None of the values below was calculated or measured; each is a machine-learned estimate of what the named method would yield. Some random noise has been added.

Modelling an interstitial oxygen atom placed at the Ti3Cu4 (relaxed from COD 1525233)-on-Si (110) interface (remark: an idealized interface) with estimated r2SCAN, one finds that the energy of segregation (dopant at the optimal interface site minus dopant in the semiconductor) is -2.15 eV.
The value we adopt for the estimated r2SCAN best-site segregation energy of an interstitial niobium atom at the Si (001) face beneath a layer of Sc0.9Al0.1O1.5 (remark: an idealized interface; a learned potential made the glass) is 0.2 eV.
The estimated r2SCAN functional places the interface segregation energy (lowest-energy interface site minus semiconductor bulk site) for germanium on the Si sublattice at an interface site in the ScPt3/Si (111) stack (remark: an idealized interface) at about -0.32 eV.
If estimated r2SCAN is used for an extra hydrogen atom between lattice sites in the interfacial region of ZrMo2/Si (111) (remark: an idealized interface), the resulting interface segregation energy (referenced to the dopant inside the semiconductor, negative if the best interface site attracts it) is -2.3 eV.
Our estimated r2SCAN estimate of the segregation energy (minimum dopant energy over interface sites minus its energy within the semiconductor) for selenium substituting for Si at an interface site in the Mo3Ge (A15)/Si (111) stack (remark: an idealized interface) is about -2.0 eV.
The predicted energy of segregation (dopant at the optimal interface site minus dopant in the semiconductor) for one sulfur atom in an interstitial position at the Li/Si (001) interface (remark: an idealized interface), using estimated r2SCAN, is -5.4 eV.
Evaluating the segregation energy per atom (most stable interface position minus a position inside the semiconductor) for one fluorine atom in an interstitial position at the interface of Si (110) with an overlayer of Ca (remark: an idealized interface) with estimated r2SCAN gives about -3.98 eV.
Going by estimated r2SCAN, the interface segregation energy (referenced to the dopant inside the semiconductor, negative if the best interface site attracts it) for vanadium at an interstitial site at the YSb/Si (111) interface (remark: an idealized interface) should be about -1.10 eV.
The dopant segregation energy (positive if the dopant prefers the semiconductor interior to every interface site) that estimated r2SCAN assigns to an interstitial zinc atom sitting between the Tb2O3 film and the Si (001) surface (remark: an idealized interface; a learned potential made the glass) is -2.4 eV.
Next is the nickel interstitial at the interface of Si (001) with an overlayer of NbCrN (remark: an idealized interface), where estimated r2SCAN puts the best-site segregation energy at -1.82 eV.
Estimated r2SCAN interfacial dopant segregation energy for the Ru_i defect at the Si (001) face beneath a layer of Al (fcc) (remark: an idealized interface): -2.4 eV.
What does estimated r2SCAN give for the minimum segregation energy (interface minus semiconductor interior, at the most favourable site) of NbGe2 (CrSi2 type) on Si (110) with a single germanium atom replacing Si at the interface (remark: an idealized interface)? 0.1 eV.
In this work, the interfacial dopant segregation energy for Y3Si5 on Ge (001) with boron substituting for Ge at the interface (remark: an idealized interface) at the estimated r2SCAN level is -0.6 eV.
For an extra chromium atom between lattice sites at the SiGe (001) face beneath a layer of ScGa2 (remark: an idealized interface), we find the estimated r2SCAN bulk-to-interface transfer energy (dopant energy at the best interface site minus that in the semiconductor) to be -1.48 eV.
Our estimated r2SCAN estimate of the best-site segregation energy for the hafnium interstitial at the CaAl2/Si (001) interface (remark: an idealized interface) is -2.82 eV.
